Surrogate-model predictions

monoclinic niobium diantimonide (20-1) covered by fcc copper (100)
functional: ML-estimated r2SCAN+rVV10
work of separation (WoS): 2.15 J m⁻²

stannite Cu2CdSnTe4 (001) covered by Heusler Co2FeSi (100)
functional: ML-estimated r2SCAN+rVV10
remark: this method failed a lab check: work of separation
work of separation (WoS): 1.64 J m⁻²

Pnma ZrGe(001) on I4/m Zr5Te4(100)
functional: ML-estimated r2SCAN+rVV10
work of separation (WoS): 1.11 J m⁻²

Na(110) on NiSi(210) (MnP structure)
functional: ML-estimated r2SCAN+rVV10
remark: this method has passed no lab check, and failed one on pairs that react
interfacial cleavage energy: 1.69 J m⁻²

orthorhombic strontium pyrotantalate (010) covered by body-centered tetragonal indium (001)
functional: ML-estimated r2SCAN+rVV10
remark: this method failed a lab check: work of separation
work of separation (WoS): 0.44 J m⁻²

cubic barium zirconate (100) covered by antiperovskite K3OI (100)
functional: ML-estimated r2SCAN+rVV10
work of separation (WoS): 1.82 J m⁻²

Pnma Ni2Si(001) on Cmc21 Si2N2O(010)
functional: ML-estimated r2SCAN+rVV10
remark: this method failed a lab check: work of separation
work of separation (WoS): 2.4 J m⁻²

rhombohedral rhodium trifluoride (01-12) covered by cubic LaPt2 (111)
functional: ML-estimated r2SCAN+rVV10
remark: this method failed a lab check: work of separation
work of separation (WoS): 4.44 J m⁻²

Fm-3m GeTe(110) on Pm-3m BaSnO3(100)
functional: ML-estimated r2SCAN+rVV10
work of separation (WoS): 0.86 J m⁻²

tetragonal potassium tetrachloropalladate(II) (001) covered by orthorhombic Pd2B (010)
functional: ML-estimated r2SCAN+rVV10
remark: this method failed a lab check: work of separation
work of separation (WoS): 0.66 J m⁻²

lanthanum (111) on top of hafnium nitride (110)
functional: ML-estimated r2SCAN+rVV10
remark: this method has passed no lab check, and failed one on pairs that react
interfacial cleavage energy: 3.14 J m⁻²

tetragonal thorium oxytelluride (001) covered by tetragonal Zr3Te (100)
functional: ML-estimated r2SCAN+rVV10
remark: this method failed a lab check: work of separation
work of separation (WoS): 1.2 J m⁻²

Pm-3m Ti3AlN(110) on P63/mmc WB2(0001)
functional: ML-estimated r2SCAN+rVV10
work of separation (WoS): 5.33 J m⁻²

tetragonal zirconia (001) covered by cubic V3Sb (110)
functional: ML-estimated r2SCAN+rVV10
remark: this method failed a lab check: work of separation
work of separation (WoS): 2.71 J m⁻²

orthorhombic tetraindium triselenide (100) covered by hexagonal ZrNi3 (10-10)
functional: ML-estimated r2SCAN+rVV10
remark: this method failed a lab check: work of separation
work of separation (WoS): 2.47 J m⁻²

Pmn21 Cu2ZnSiS4(010) on I-42d AgAlSe2(103)
functional: ML-estimated r2SCAN+rVV10
work of separation (WoS): 0.37 J m⁻²